Output of a DFT surrogate for known or invented materials.

[ML-r2SCAN+rVV10] Na(110) on top of LaInO3(100) (remark: this method failed a lab check): ideal work of separation = 1.1 J m⁻²